Learned estimates of DFT results for possibly hypothetical materials (not first-principles results):

[ML-DFT (r2SCAN)] Sc3Fe in contact with Al2O3 (remark: a learned potential made the glass; this method failed a lab check): Φ_m,eff = 3.4 eV